Values estimated by a neural network (not simulated directly).

At the ML-HSE level, Dy₂MgInRhO₇ in Cm, No. 8 (remark: 4f levels left out) shows a predicted E_g of 3.10 eV.

According to ML-HSE06 with spin-orbit coupling where it matters, averaged at 300 K, over all directions, Zn₈SiGe₃Te₁₆ in I4̄, No. 82 has an average effective mass of holes with the HSE06 hybrid functional of 0.48 mₑ.

At the ML model of a learned potential level, amorphous Cu55S45 oxynitride with 40% N shows a volumetric mass density of 3.55 g/cm3.

At the ML-r²SCAN+rVV10 with HSE06 band edges level, monolayer MoSi2N4 on Nb2CS2 (remark: this method failed a lab check) shows a barrier height Φ_Bn of 1.90 eV.

At the ML-r²SCAN, quasi-harmonic to first order level, ZrNi₁₈O₂ in P6̄, No. 174 shows an α_V/3 at room temperature (r2SCAN) of 11.2 ppm/°C.

At the ML-r²SCAN level, Y₃WN₃ in Cmcm, No. 63 shows a plasma energy of 2.55 eV.

At the ML-r²SCAN+rVV10 level, 1L ZrS₂ contacted by Sb(011̄2) shows an unrelaxed work of adhesion of 0.37 J/m².

According to ML-HSE06 + spin-orbit coupling, the junction between GaAs₁₋ₓSbₓ (x = 0.625) and GaAs₁₋ₓSbₓ (x = 0.3125) grown on GaAs(001) (remark: this method failed a lab check) has a conduction-band edge of GaAs₀.₆₈₇₅Sb₀.₃₁₂₅ above that of GaAs₀.₃₇₅Sb₀.₆₂₅ of -0.12 eV.

At the ML-r²SCAN+rVV10 with HSE06 band edges level, Pb(111) in contact with WO₃(010) shows a barrier height Φ_Bn of 0.09 eV.

According to ML-r²SCAN+rVV10, Au(001) in contact with LaGaO₃(100) (remark: this method failed a lab check) has a W_sep of 0.94 J/m².

According to ML-r²SCAN, a-Mg₃₃.₅Nb₇.₃P₂.₁O₅₇.₁ (remark: a learned potential made the glass) has a static dielectric constant ε_0 of 12.8.

At the ML-r²SCAN level, a (101̄0)-oriented NbFe₂AlC₂ surface in P6₃/mmc, No. 194 shows a surface energy γ of 1.90 J/m².

According to ML-r²SCAN, a (001)-oriented CaBeGe surface in P4/nmm, No. 129 has a workfunction of 1.90 eV.

At the ML-r²SCAN with HSE06's shift level, amorphous tin-silicon-tellurium (41 at.% Sn, 11 at.% Si and 48 at.% Te) (remark: a learned potential made the glass; this method failed a lab check) shows a predicted optical gap E_opt from Tauc extrapolation of 0.50 eV.

According to ML-r²SCAN, quasi-harmonic to first order, Ta₂Si₃As in Pmma, No. 51 has an α_V/3 at room temperature (r2SCAN) of 7.2 ppm/°C.

At the ML-r²SCAN+rVV10 level, RbAu (rubidium auride) in F4̄3m, No. 216 shows a formation energy per atom of -0.16 eV per atom.

According to ML-r²SCAN+rVV10, amorphous Ni72Hf28 oxide (remark: a learned potential made the glass) has a Young's modulus of elasticity of 120 GPa.

According to ML-HSE06 + spin-orbit coupling, the junction between MgS₁₋ₓSeₓ (x = 0.5) and InₓGa₁₋ₓP (x = 0.625) grown on GaAs(001) (remark: this method failed a lab check) has a valence-band edge of MgS₀.₅Se₀.₅ above that of In₀.₆₂₅Ga₀.₃₇₅P of -1.57 eV.

According to ML-HSE, the (10-2) surface of Ca5SrO6 in C2/m (from the bulk band edges) has an ionisation energy of 4.81 eV.

At the ML-r²SCAN level, a (010)-oriented Mg₄NiPd₅ surface in Cmmm, No. 65 shows a workfunction of 4.23 eV.

At the ML-r²SCAN+rVV10 with HSE06 band edges level, Al(111) in contact with CeO₂(110) shows a barrier height Φ_Bn of 0.69 eV.

At the ML-r²SCAN+rVV10 level, C₁₂H₂₂O₄Ti in P1̄, No. 2 shows a bulk elastic modulus of 12.1 GPa.

According to ML-r²SCAN+rVV10, In(101) on B-ended AlB2(0001) (aluminium diboride structure) (remark: this method failed a lab check) has a W_sep of 1.54 J/m².

According to ML-r²SCAN, Ir3Cu on amorphous HfO2 (remark: a learned potential made the glass) has an unrelaxed W_sep of 1.88 J/m².

At the ML-r²SCAN level, SnS (tin(II) sulfide) in Pnma, No. 62 shows an optical dielectric constant calculated with r2SCAN of 12.5.

According to ML-r²SCAN with HSE06's shift, a-(Si₀.₇₄Zr₀.₂₆)O₂ (remark: a learned potential made the glass; this method failed a lab check) has a predicted optical gap E_opt from Tauc extrapolation of 5.94 eV.

At the ML-r²SCAN level, Th2Np3Tl15 in C2/m shows a formation energy per atom of -0.18 eV per atom.

According to ML-r²SCAN, Sb₂O₂(SO₄) in C2/c, No. 15 has an optical dielectric constant calculated with r2SCAN of 3.91.

According to ML-r²SCAN+rVV10 with HSE06 band edges, Au(111) in contact with Li₂SiO₃(100) has a barrier height Φ_Bn of 4.54 eV.

According to ML-r²SCAN, VMoB4 in R3m has a shear modulus of elasticity of 239 GPa.

According to ML-r²SCAN with hybrid band edges, the interface between Nb₀.₆Ti₀.₄O₂.₃ and 4H-SiC (remark: a learned potential made the glass; this method failed a lab check) has a conduction-band edge of Nb₀.₆Ti₀.₄O₂.₃ above that of 4H-SiC of -0.24 eV.

According to ML-r²SCAN+rVV10 with HSE06 band edges, R-3m B(11-20) on Fd-3m Si(111) has a valence-band edge of B above that of Si of 0.52 eV.